{"compound": "copper gallium sulfide (110)/Ga6Ge5(11-20) [R-3c] heterojunction", "method": "ML-r²SCAN+rVV10 with HSE06 band edges", "valence offset (film less substrate) [eV]": -1.03}
{"compound": "disilicon dinitride oxide (110)/copper zinc germanium sulfide (110) heterojunction, coincidence cell 2", "method": "ML-r²SCAN+rVV10 with HSE06 band edges", "valence offset (film less substrate) [eV]": -1.46}
{"compound": "LiRhO2(0001)/Y3TaO7(110) heterojunction", "method": "ML-r²SCAN+rVV10 with HSE06 band edges", "valence offset (film less substrate) [eV]": 1.33}
{"compound": "lithium oxide (111)/potassium trisulfide (010) heterojunction", "method": "ML-r²SCAN+rVV10 with HSE06 band edges", "valence offset (film less substrate) [eV]": -0.76}
{"compound": "Fm-3m CaF2(110) on F-43m TiPtSn(110)", "method": "ML-r²SCAN+rVV10 with HSE06 band edges", "valence offset (film less substrate) [eV]": -6.15}
{"compound": "Hf2N2S(0001)/germanium(111) heterojunction, coincidence cell 2", "method": "ML-r²SCAN+rVV10 with HSE06 band edges", "valence offset (film less substrate) [eV]": -1.53}
{"compound": "ceria(110)/orthorhombic silicon ditelluride (010) heterojunction", "method": "ML-r²SCAN+rVV10 with HSE06 band edges", "valence offset (film less substrate) [eV]": -1.05}
{"compound": "iron diphosphide (010)/trigonal silica(10-11) heterojunction, coincidence cell 2", "method": "ML-r²SCAN+rVV10 with HSE06 band edges", "valence offset (film less substrate) [eV]": 3.11}
{"compound": "ScPtSb(110)/strontium oxide (100) heterojunction", "method": "ML-r²SCAN+rVV10 with HSE06 band edges", "valence offset (film less substrate) [eV]": 3.45}
{"compound": "RbAgO(110)/barium molybdate (001) heterojunction", "method": "ML-r²SCAN+rVV10 with HSE06 band edges", "valence offset (film less substrate) [eV]": 2.35}
{"compound": "Pnma Sr3SiO(100) on P42/nmc HfO2(100)", "method": "ML-r²SCAN+rVV10 with HSE06 band edges", "valence offset (film less substrate) [eV]": 4.65}
{"compound": "strontium molybdate (101)/molybdenum diselenide (0001) heterojunction, coincidence cell 2", "method": "ML-r²SCAN+rVV10 with HSE06 band edges", "valence offset (film less substrate) [eV]": -1.55}
{"compound": "magnesium sulfide (100)/aluminum phosphide (100) heterojunction", "method": "ML-r²SCAN+rVV10 with HSE06 band edges", "valence offset (film less substrate) [eV]": -1.37}
{"compound": "rubidium fluoride (100)/tellurium trioxide (0001) heterojunction, coincidence cell 3", "method": "ML-r²SCAN+rVV10 with HSE06 band edges", "valence offset (film less substrate) [eV]": 1.25}
{"compound": "P42/mnm ZnSb2O6(100) on Fd-3m Si(110)", "method": "ML-r²SCAN+rVV10 with HSE06 band edges", "valence offset (film less substrate) [eV]": -2.86}
{"compound": "gallium phosphide (110)/TiPtSn(110) heterojunction", "method": "ML-r²SCAN+rVV10 with HSE06 band edges", "valence offset (film less substrate) [eV]": -0.56}
{"compound": "gallium(III) selenide (010)/gallium arsenide (100) heterojunction", "method": "ML-r²SCAN+rVV10 with HSE06 band edges", "valence offset (film less substrate) [eV]": -0.76}
{"compound": "P63mc CdS(0001)A on R-3m MgAl2Se4(0001)", "method": "ML-r²SCAN+rVV10 with HSE06 band edges", "valence offset (film less substrate) [eV]": -0.19}
{"compound": "P21/c La2Si2O7(001) on R-3m Sb2Te3(0001)", "method": "ML-r²SCAN+rVV10 with HSE06 band edges", "valence offset (film less substrate) [eV]": -2.84}
{"compound": "hexagonal molybdenum disulfide (0001)/copper gallium sulfide (110) heterojunction", "method": "ML-r²SCAN+rVV10 with HSE06 band edges", "valence offset (film less substrate) [eV]": 0.31}
{"compound": "R-3 BaSnF6(01-12) on P63/mmc BaNiO3(10-10)", "method": "ML-r²SCAN+rVV10 with HSE06 band edges", "valence offset (film less substrate) [eV]": -4.18}
{"compound": "sodium bromide (100)/CZTS(100) heterojunction", "method": "ML-r²SCAN+rVV10 with HSE06 band edges", "valence offset (film less substrate) [eV]": -0.41}
{"compound": "P63mc BeO(10-10) on Fm-3m Cs2ZrCl6(110)", "method": "ML-r²SCAN+rVV10 with HSE06 band edges", "valence offset (film less substrate) [eV]": 0.18}
{"compound": "I-42d CuAlSe2(103) on Cc Cu2SiS3(010)", "method": "ML-r²SCAN+rVV10 with HSE06 band edges", "valence offset (film less substrate) [eV]": -0.11}
{"compound": "R-3m Ba3As2O8(01-12) on R-3 MnTiO3(01-12)", "method": "ML-r²SCAN+rVV10 with HSE06 band edges", "valence offset (film less substrate) [eV]": -2.24}
{"compound": "praseodymium oxybromide (001)/strontium titanate (110) heterojunction, coincidence cell 2", "method": "ML-r²SCAN+rVV10 with HSE06 band edges", "remark": "4f levels left out", "valence offset (film less substrate) [eV]": -0.48}
{"compound": "GST(0001)/Ba2BiSbO6(11-20) heterojunction", "method": "ML-r²SCAN+rVV10 with HSE06 band edges", "valence offset (film less substrate) [eV]": 1.20}
{"compound": "barium metaniobate (010)/boron phosphide (110) heterojunction", "method": "ML-r²SCAN+rVV10 with HSE06 band edges", "valence offset (film less substrate) [eV]": -3.15}
{"compound": "magnesium germanium phosphide (110)/strontium disulfide (100) heterojunction", "method": "ML-r²SCAN+rVV10 with HSE06 band edges", "valence offset (film less substrate) [eV]": -0.24}
{"compound": "strontium selenide (100)/cadmium telluride (110) heterojunction", "method": "ML-r²SCAN+rVV10 with HSE06 band edges", "valence offset (film less substrate) [eV]": -0.51}
{"compound": "tin dioxide (100)/hexagonal molybdenum ditelluride (0001) heterojunction, coincidence cell 2", "method": "ML-r²SCAN+rVV10 with HSE06 band edges", "valence offset (film less substrate) [eV]": -3.05}
{"compound": "zinc indium selenide (100)/barium metasilicate (001) heterojunction", "method": "ML-r²SCAN+rVV10 with HSE06 band edges", "valence offset (film less substrate) [eV]": 0.17}